| formula | space group | functional | refractive index at 589 nm |
|---|---|---|---|
| PbSn(AsO4)2 | P21/c | ML-r²SCAN shifted to the HSE06 gap | 1.90 |
| RbNaLiCl3 | P2_1/m, monoclinic | ML-r²SCAN+rVV10 shifted to the HSE06 gap | 1.58 |
| Ga2TeS4 | R3, rhombohedral | ML-r²SCAN shifted to the HSE06 gap+SOC | 3.14 |
| C5H3SrOCr | P2_1/c, monoclinic | ML-r²SCAN+rVV10 shifted to the HSE06 gap | 2.33 |
| KMnGe3O8 | Cc, monoclinic | ML-r²SCAN+U shifted to the HSE06 gap | 1.78 |
| NbSeBr | R3m | ML-r²SCAN+rVV10 shifted to the HSE06 gap | 3.40 |
| Sr2TaO3N | Cmcm, orthorhombic | ML-r²SCAN shifted to the HSE06 gap | 2.37 |
| Na2CdHg2Ge2Se8 | P-1, triclinic | ML-r²SCAN+rVV10 shifted to the HSE06 gap | 2.87 |
| Na5Ag3RuF15 | P63/mmc | ML-r²SCAN shifted to the HSE06 gap | 1.50 |
| In2WO6 | P42/mnm | ML-r²SCAN+U shifted to the HSE06 gap | 2.27 |
| Gd3OsO7 | Amm2, orthorhombic | ML-r²SCAN shifted to the HSE06 gap | 2.37 |
| Na2WSe4O12 | C2/c, monoclinic | ML-r²SCAN shifted to the HSE06 gap | 2.00 |
| BaGdAgS3 | Cmcm, orthorhombic | ML-r²SCAN+rVV10 shifted to the HSE06 gap | 2.58 |
| MoTeO6 | C2/c, monoclinic | ML-r²SCAN+U shifted to the HSE06 gap | 2.41 |
| CsUH2Br8 | P-1, triclinic | ML-r²SCAN shifted to the HSE06 gap+SOC | 1.91 |
| K3Cd2SbO6 | C2/m, monoclinic | ML-r²SCAN shifted to the HSE06 gap | 1.88 |
| MoTcBr7 | P21/m | ML-r²SCAN+rVV10 shifted to the HSE06 gap | 2.67 |
| BaBi2F8 | C2/m, monoclinic | ML-r²SCAN shifted to the HSE06 gap | 1.78 |
| HgMnCr4S8 | F-43m, cubic | ML-r²SCAN shifted to the HSE06 gap | 3.44 |
| RbTlO2 | Fdd2 | ML-r²SCAN shifted to the HSE06 gap | 2.24 |
| SiOS | I212121 | ML-r²SCAN+rVV10 shifted to the HSE06 gap | 1.87 |
| SnV2O7 | Pa-3, cubic | ML-r²SCAN+U shifted to the HSE06 gap | 1.97 |
| BaSe2 | C2/c, monoclinic | ML-r²SCAN+rVV10 shifted to the HSE06 gap | 2.92 |
| Na2MnSi2Ni3F20 | Cmmm | ML-r²SCAN+U shifted to the HSE06 gap | 1.47 |
| C14H8Ru2N14 | P21/c | ML-r²SCAN+rVV10 shifted to the HSE06 gap | 2.15 |
| GdSO4Cl | C2/m, monoclinic | ML-r²SCAN shifted to the HSE06 gap | 1.72 |
| RbCeTeS | R3m, rhombohedral | ML-r²SCAN+rVV10 shifted to the HSE06 gap | 2.27 |
| Cu2ZnGeS4 | I-42m | ML-r²SCAN shifted to the HSE06 gap | 3.04 |
| C4H10ClNO | P21/c | ML-r²SCAN+rVV10 shifted to the HSE06 gap | 1.61 |
| Bi3FeZr4O14 | R-3m | ML-r²SCAN+U shifted to the HSE06 gap | 2.38 |
| MnAl3O8 | Cmc2_1, orthorhombic | ML-r²SCAN+U shifted to the HSE06 gap | 2.18 |
| LiV(SO4)2 | R-3 | ML-r²SCAN+U shifted to the HSE06 gap | 1.74 |